# Estimates from a network trained on simulations for known or invented materials (not calculations)

With ML-r²SCAN, we obtain for the (001) surface plane of NdMgPO in P4/nmm (from the bulk band edges) (remark: 4f levels left out) an ionization energy of 4.6 eV. With ML-HSE, we obtain for the (11-20) surface plane of LiNbO3 in R3m (from the bulk band edges) an ionization energy of 8.7 eV. With ML-r2SCAN+rVV10, we obtain for the (001) surface plane of BaFeSbS4 in Pnma (from the bulk band edges) an ionization energy of 5.2 eV. Calculations on the (001) surface plane of Sr4P2O in I4/mmm (from the bulk band edges) with ML-HSE yield an ionization energy of 3.6 eV.